Predictions of a model fitted to DFT for materials that may not exist (not simulated directly):

ML-r2SCAN run on Ca2Y5InAu6 in C2/c, #15 finished: Drude plasma frequency = 2.52 eV
ML-r2SCAN run on BaCuAlSn2 in I-4m2, #119 finished: Drude plasma frequency = 2.81 eV
ML-r2SCAN run on Y3Zn3Ge in C2/m, #12 finished: Drude plasma frequency = 2.43 eV
ML-r2SCAN run on Mg2PdHg4Ge3 in P-4m2, #115 finished: Drude plasma frequency = 4.44 eV
ML-r2SCAN run on CaZr4Ru5 in P4/mmm, #123 finished: Drude plasma frequency = 4.74 eV
ML-r2SCAN+U run on NiMg4Mn6O15 in Im-3m, #229 finished: Drude plasma frequency = 2.03 eV
ML-r2SCAN run on YPt3Sn in P4mm, #99 finished: Drude plasma frequency = 4.52 eV
ML-r2SCAN run on Hf6ZnAl in P4/mmm, #123 finished: Drude plasma frequency = 3.34 eV
ML-r2SCAN+rVV10 run on Lu6MoNi2 in P-62m, #189 finished: Drude plasma frequency = 2.08 eV
ML-r2SCAN+rVV10 run on La3Pt2Cu in C2 finished: Drude plasma frequency = 2.46 eV
ML-r2SCAN run on La4ZrZn2Ga9Pb4 in P-3, #147 finished: Drude plasma frequency = 3.16 eV
ML-r2SCAN+rVV10 run on Ba3Bi in P21/m, #11 finished: Drude plasma frequency = 1.01 eV